| formula | symmetry | system | theory | remark | E_CBM - E(+/0) [eV] |
|---|---|---|---|---|---|
| Mg4Se3Po | Pmn2_1, no. 31 | Ta_{Po} defect | ML-r2SCAN+rVV10 with HSE06 band edges | further charges may be stable | 1.75 |
| Ca2MgSb2 | Cmc21 | Sb vacancy | ML-r2SCAN+rVV10 with HSE06 band edges | further charges may be stable | 0.06 |